Estimated by a model fitted to DFT

With ML-estimated HSE06, we obtain for a nitrogen atom occupying a silicon site paired with a tellurium atom occupying a silicon site in 3C-SiC a binding energy (positive if they attract) (Fermi level at the valence band's top) of -0.68 eV.
With surrogate HSE06, we obtain for Ti on Hf's site next to interstitial H in m-HfO2 (remark: shallow levels aren't counted) a (0/-2) level measured from the valence band maximum of 4.39 eV.